Estimated by a model fitted to DFT

According to surrogate r2SCAN+rVV10, Al (001)/TaN (11−20) (ε-TaN structure) (remark: this method has passed no lab check, and failed one on pairs that react) has a work of separation of 2.12 J/m².
At the surrogate r2SCAN+rVV10 level, Fm-3m Ag(111) on P6422 TaSi2(10-11) shows a work of separation of 2.25 J/m².
According to surrogate r2SCAN+rVV10, Fddd TiGe2(111) on Fm-3m Cu(110) has a work of separation of 2.67 J/m².
According to surrogate r2SCAN+rVV10, SrPd2 (111) [Fd-3m] covered by MgAg (110) [Pm-3m] has a work of separation of 1.85 J/m².
According to surrogate r2SCAN+rVV10, Ba (110)/YAlO3 (001) (orthorhombic perovskite type) (remark: this method failed a lab check: a work of adhesion's change between two substrates) has a work of separation of 0.9 J/m².
According to surrogate r2SCAN+rVV10, TiAl (110) [P4/mmm] covered by Ti5Te4 (100) [I4/m] has a work of separation of 1 J/m².
At the surrogate r2SCAN+rVV10 level, Tl (0001)/Mo2N (100) (anti-anatase type) (remark: this method has passed no lab check, and failed one on pairs that react) shows a work of separation of 1.63 J/m².
According to surrogate r2SCAN+rVV10, CaMg2Sb2 (0001) [P-3m1] covered by HfIr3 (111) [Pm-3m] (remark: this method failed a lab check: work of separation) has a work of separation of 1.97 J/m².
At the surrogate r2SCAN+rVV10 level, BaAg5 (11-21) [P6/mmm] covered by Ru (10-11) [P6_3/mmc] shows a work of separation of 2.74 J/m².
According to surrogate r2SCAN+rVV10, BaCu2S2 (100) [Pnma] covered by InSe (0001) [P-6m2] has a work of separation of 0.54 J/m².
At the surrogate r2SCAN+rVV10 level, CdTe (100) [F-43m] covered by PaIr3 (100) [Pm-3m] (remark: this method failed a lab check: work of separation) shows a work of separation of 2.29 J/m².
According to surrogate r2SCAN+rVV10, LaSeF (0001) [P6_3/mmc] covered by TiSi2 (010) [Fddd] (remark: this method failed a lab check: work of separation) has a work of separation of 1.14 J/m².
At the surrogate r2SCAN+rVV10 level, Ir3Si (110) [I4/mcm] covered by Hf2Ge (211) [I4/mcm] shows a work of separation of 5.65 J/m².
According to surrogate r2SCAN+rVV10, Li (110)/ReB2 (10−10) (rhenium diboride type) (remark: this method has passed no lab check, and failed one on pairs that react) has a work of separation of 2.99 J/m².
According to surrogate r2SCAN+rVV10, K2MgH4 (001) [I4/mmm] covered by ScN (100) [Fm-3m] has a work of separation of 0.36 J/m².
At the surrogate r2SCAN+rVV10 level, AgGaSe2 (110) [I-42d] covered by TlI (111) [Cmcm] shows a work of separation of 0.43 J/m².
According to surrogate r2SCAN+rVV10, Fe2O3 (0001) [R-3c] covered by RbLaS2 (0001) [R-3m] has a work of separation of 0.6 J/m².
According to surrogate r2SCAN+rVV10, Cmcm YGe3(010) on Pnma SrNbO3(101) has a work of separation of 2.94 J/m².
According to surrogate r2SCAN+rVV10, Al3Sc (111)/ZrSiO4 (100) (zircon type) (remark: this method failed a lab check: a work of adhesion's change between two substrates) has a work of separation of 1.09 J/m².
According to surrogate r2SCAN+rVV10, LuIr2 (110) [Fd-3m] covered by Ba3SnO (100) [Pm-3m] has a work of separation of 2.47 J/m².
At the surrogate r2SCAN+rVV10 level, CuAu(101) on O-ended PdCoO2(0001) (delafossite structure) (remark: this method has passed no lab check, and failed one on pairs that react) shows a work of separation of 2.68 J/m².
At the surrogate r2SCAN+rVV10 level, Y (0001)/CaZrO3 (001) (orthorhombic perovskite type) (remark: this method failed a lab check: a work of adhesion's change between two substrates) shows a work of separation of 1.79 J/m².
According to surrogate r2SCAN+rVV10, HfGeTe4 (010) [Cmc2_1] covered by La2TiO5 (001) [Pnma] has a work of separation of 0.63 J/m².
At the surrogate r2SCAN+rVV10 level, Pmmn CuTe(001) on P-6m2 NbN(10-11) shows a work of separation of 2.05 J/m².
According to surrogate r2SCAN+rVV10, P-6m2 MoP(0001) on Cmc21 Ca3Ti2O7(110) (remark: this method failed a lab check: work of separation) has a work of separation of 1.74 J/m².
According to surrogate r2SCAN+rVV10, Fe4N (100) [Pm-3m] covered by Ta2AlC (0001) [P6_3/mmc] has a work of separation of 5.35 J/m².
According to surrogate r2SCAN+rVV10, Cd (0001)/NaTaO3 (120) (orthorhombic perovskite type) (remark: this method failed a lab check: a work of adhesion's change between two substrates) has a work of separation of 0.37 J/m².
According to surrogate r2SCAN+rVV10, Cu2CdGeTe4 (110) [I-42m] covered by TaN (10-10) [P-6m2] (remark: this method failed a lab check: work of separation) has a work of separation of 0.74 J/m².
At the surrogate r2SCAN+rVV10 level, Cmcm CaAg(111) on P-6m2 TaN(10-10) shows a work of separation of 1.79 J/m².
According to surrogate r2SCAN+rVV10, CaF2 (111) [Fm-3m] covered by Pb3O4 (110) [Pbam] has a work of separation of 0.3 J/m².
According to surrogate r2SCAN+rVV10, PtSi (101) [Pnma] covered by Ta6S (001) [C2/c] has a work of separation of 4.64 J/m².
At the surrogate r2SCAN+rVV10 level, ScAlN2 (010) [Pmc2_1] [wurtzite (10-10)] covered by ZnSnAs2 (110) [I-42d] shows a work of separation of 1.27 J/m².